SrRh4Bi12 in P6_3/mcm by ML-r2SCAN+rVV10 => ΔEf -0.21 eV per atom
InSi3Rh2W4 in R-3m by ML-r²SCAN => bulk modulus B0 203 GPa
HgZnF4 in C2/c, (100) surface by ML-r²SCAN => surface energy σ 0.46 J m-2
BaTi6O13 (barium hexatitanate) in P-1, aluminum substituting for titanium (Al_Ti) by an ML model of the study of a defect (r2SCAN, against HSE06's band edges) (remark: further charges may be stable) => E_f(defect) at EF = (EV + EC)/2 for the most favorable chemical potentials 0.54 eV
MgS1−xTex (x = 0.875)/CdS1−xTex (x = 0.6875) interface, (001) orientation, at the in-plane lattice constant of CdTe by ML-HSE06 with spin–orbit coupling (remark: this method failed a lab check) => valence band offset ΔEv (positive if lower in CdS0.3125Te0.6875) -0.47 eV
HgNO2 (mercurous nitrite) in P2_1/c by ML-r2SCAN and r2SCAN+rVV10 => ε_inf 4.10
YZn2 in P6_3/mmc, (11-22) surface by ML-r²SCAN => E_vac − EF 3.47 eV
Im-3m W(110) on I-42d AgInS2(103) by ML-r2SCAN+rVV10 (remark: this method failed a lab check) => work of separation 2.82 J m-2
tetragonal MoB(001)/cubic VFeSb(100) interface by ML-r2SCAN+rVV10 (remark: this method failed a lab check) => work of separation 3.42 J m-2
amorphous Si25.9Ba7.1Al6.3O45.5N15.2 by ML-r²SCAN (remark: a learned potential made the glass) => static relative permittivity 8.0
Mo5S9 in P1 by ML-r2SCAN+U => electron band mass 1.81 mₑ
CuCr4Al8 in I4/mmm, (114) surface by ML-r²SCAN => surface energy σ 1.59 J m-2